Values estimated by a neural network for real and hypothetical materials (not simulated directly):

According to ML-r2SCAN, LaCsO2 (P6_3/mmc, #194) has an electron mass m* in the basal (ab) plane of 0.60 m_0.
At the ML-r²SCAN+rVV10 level, ZnSeF6 (P-31c, #163) shows an electron mass m* in the basal (ab) plane of 1.41 m_0.
According to ML-r2SCAN, Y6ZnGe2Te14 (P3, #143) has an electron mass m* in the basal (ab) plane of 0.68 m_0.
According to ML-r²SCAN+U, SrGa3Fe3TiO12 (R3, #146) has an electron mass m* in the basal (ab) plane of 12.4 m_0.
At the ML-r2SCAN level, KLi3TiO4 (I4_1/a, #88) shows an electron mass m* in the basal (ab) plane of 4.5 m_0.
According to ML-r2SCAN, LiNiIO6 (P312, #149) has an electron mass m* in the basal (ab) plane of 3.0 m_0.
At the ML-r2SCAN level, PtSrDyInO6 (P4_2/nnm, #134) shows an electron mass m* in the basal (ab) plane of 0.94 m_0.
According to ML-r²SCAN+U+rVV10, CsIrUCl6 (P312, #149) has an electron mass m* in the basal (ab) plane of 22.2 m_0.
According to ML-r2SCAN, RbPt2Te3 (R-3m, #166) has an electron mass m* in the basal (ab) plane of 0.245 m_0.
According to ML-r²SCAN+rVV10, Ce2YH2Br2Cl6 (P-6m2, #187) has an electron mass m* in the basal (ab) plane of 47 m_0.
According to ML-r2SCAN, Li4Ti2Ge3N8 (P321, #150) has an electron mass m* in the basal (ab) plane of 1.01 m_0.
According to ML-r2SCAN, KHF2 (R-3m, #166) has an electron mass m* in the basal (ab) plane of 0.62 m_0.
At the ML-r2SCAN level, La2YSeF7 (R-3m, #166) shows an electron mass m* in the basal (ab) plane of 10.0 m_0.
According to ML-r²SCAN+U, Li4GeNb2HfO10 (P-4m2, #115) has an electron mass m* in the basal (ab) plane of 0.74 m_0.
At the ML-r2SCAN level, CrRuAsO6 (P-31c, #163) shows an electron mass m* in the basal (ab) plane of 3.3 m_0.
According to ML-r²SCAN+U, U7Al7N2O32 (I4_1/amd, #141) has an electron mass m* in the basal (ab) plane of 36 m_0.
At the ML-r2SCAN level, AcGa(BO3)2 (R-3, #148) shows an electron mass m* in the basal (ab) plane of 0.55 m_0.
According to ML-r²SCAN+rVV10, Cs2HgGeS4 (I-42m, #121) has an electron mass m* in the basal (ab) plane of 0.47 m_0.
According to ML-r2SCAN, RbPt2C3 (R-3m, #166) has an electron mass m* in the basal (ab) plane of 0.67 m_0.
At the ML-r²SCAN+rVV10 level, Cs4AgBr5 (I4, #79) shows an electron mass m* in the basal (ab) plane of 0.46 m_0.
At the ML-r²SCAN+rVV10 level, CsYTe2 (P6_3/mmc, #194) shows an electron mass m* in the basal (ab) plane of 0.45 m_0.
At the ML-r²SCAN+rVV10 level, Ra2AsF (R-3m, #166) shows an electron mass m* in the basal (ab) plane of 0.34 m_0.
At the ML-r²SCAN+rVV10 level, Ba6PN2F3 (R-3m) shows an electron mass m* in the basal (ab) plane of 0.64 m_0.
According to ML-r2SCAN, Zn2SnGeSb4 (I-4) has an electron mass m* in the basal (ab) plane of 0.074 m_0.